| compound | symmetry | theory | remark | result |
|---|---|---|---|---|
| amorphous Ta59Si21Zr20 oxide | - | ML-r2SCAN+rVV10 | a learned potential made the glass | dens. 6.10 g/cm³ |
| interface of Al0.5625In0.4375Sb with MgTe0.4375S0.5625 on a (001) GaSb substrate | - | ML-HSE06 + SOC | this method failed a lab check | conduction band offset ΔE_c (positive if lower in the first layer) 0.06 eV |
| CsDy3O6 | P-62m | ML-r2SCAN+rVV10 | - | shear modulus of elasticity 37.9 GPa |
| ordered Sc2Ag2Sn0.5Ge0.5S6 | P-1 | ML-HSE06 with spin-orbit coupling where it matters, over all directions | - | electron effective mass m* 0.63 m0 |